ML estimates for real and hypothetical materials (not first-principles results)

ML-r²SCAN+rVV10 run on non-crystalline silicon-carbon-hydrogen (11 at.% Si, 80 at.% C and 9 at.% H, mass density 2.715 g cm⁻³) (remark: a learned potential made the glass) finished: energy of formation = 0.5 eV atom⁻¹
ML-r2SCAN run on zirconium titanate (ZrTiO4) (No. 119), (100) face, from the bulk band edges finished: ionization potential (IP) = 7.0 eV
ML-HSE06 + spin-orbit coupling run on junction between MgSTe (87.5% Te) and CdSeTe (75% Te), pseudomorphic on MgTe(001) (remark: this method failed a lab check) finished: valence band offset ΔEv (positive if lower in CdSe0.25Te0.75) = -0.5 eV
ML-r2SCAN run on Ba2In4Si3Ge (No. 115) finished: enthalpy of formation = -0.3 eV atom⁻¹
ML-r²SCAN+rVV10 run on Sc (0001)/B-ended aluminium diboride-structured AlB2 (0001) stack (remark: this method failed a lab check) finished: work of interfacial separation per unit area = 5.3 J m⁻²
ML-r2SCAN run on NaPr2IrN6 (No. 14), (010) face finished: surface energy per unit area = 0.8 J m⁻²
ML-r²SCAN+U run on Li2TlFe3Sb3F18 (No. 1) finished: predicted band gap = 2.9 eV
ML-r²SCAN+rVV10 run on RbMgSb (No. 129) finished: mh = 0.7 m_e
ML-r²SCAN, from the Fermi surface run on W3Al2GeAu3 (No. 5) finished: average plasma frequency ωp = 2.8 eV
ML-r2SCAN run on non-crystalline Si0.63Zr0.25Zn0.12O1.88 (remark: a learned potential made the glass) finished: εs = 7.5
ML-r2SCAN run on strontium tungstate (SrWO4) (No. 63), neutral oxygen vacancy, O-rich chemical potentials finished: E_form = 5.0 eV
ML-r2SCAN run on CoZn2In (No. 4) finished: predicted band gap = 0.0 eV
ML-r²SCAN with hybrid band edges run on amorphous Sr0.6Hf0.4Se1.4 on GaN (remark: a learned potential made the glass; this method failed a lab check) finished: electron injection barrier = 1.2 eV
ML-r²SCAN, quasi-harmonic to first order run on Ir2N (P-3m1) finished: mean linear thermal expansion coefficient at 300 K from r2SCAN = 6 ×10⁻⁶ K⁻¹
ML-RPBE run on Fe6PtGa (No. 200), (211) face finished: ΔE_H (RPBE) = -0.6 eV
ML-r²SCAN+rVV10 run on non-crystalline Te0.65Si0.29Ge0.06 (remark: a learned potential made the glass) finished: energy of formation = 0.0 eV atom⁻¹